Surrogate-model predictions

Compound, Space group, System, Theory, Result
monoclinic HfO2, P21/c, 1NN complex of Mg occupying one Hf site with the Br-on-O substitution, surrogate HSE06, binding energy for E_F pinned at mid-gap 1.64 eV
wurtzite AlN, P63mc, W at a site normally held by Al immediately neighbouring the S-on-N substitution, estimated HSE06, binding energy (attraction positive) for S_N(+1) + W_Al(+2) → S_N–W_Al(+3) -1.1 eV